ZnCoSnO4 in #74 by ML-r2SCAN+U -> relative change in magnetic moment per unit volumetric strain, (dM/M)/(dV/V) 0.05
TiSi2(111) (Fddd)/GeO2(100) (P4_2/mnm) contact by ML-r2SCAN+rVV10 with HSE06 band edges (remark: this method failed a lab check) -> Φ_Bp 3.75 eV
Ba4Fe2RuRhO12 in #17 by ML-r2SCAN+U shifted to the HSE06 gap -> long-wavelength birefringence 0.29
potassium hexafluoroplatinate (K2PtF6) in #26 by ML-r2SCAN -> phonon free energy at 100 K 43.4 meV atom⁻¹
CuNb2F14 in #5, (10-1) face by ML-r2SCAN -> predicted surface band gap 0.83 eV
NaTiVO4 in #8 by ML-r2SCAN -> density 4.00 g/cc
Pt2W2Ni15 in #166 by ML-r2SCAN -> spin polarisation at the Fermi level -47 %
Mg5Al4Pd in P4/mmm by ML-r2SCAN -> maximum plasma frequency 7.70 eV
AsRuF6 in R-3 by ML-r2SCAN -> transverse contraction ratio 0.233
PtSbGe in #129 by ML-r2SCAN -> interband contribution to ε_2 at 1 eV 28.4
AlPSe3S in #1 by ML-r2SCAN+rVV10 and r2SCAN -> polaron binding energy for electrons 28 meV
Ag2SnTe2S in #36 by ML-r2SCAN and r2SCAN+rVV10 -> birefringence magnitude 0.286